crystal	space group	case	theory	result
potassium thioarsenate (K3AsS4)	Pnma	-	ML-r2SCAN+rVV10	electron effective mass 1.09 m_0
Nb4BP2	P63/mmc	(0001) surface	ML-DFT-r2SCAN	E_vac − EF 4.67 eV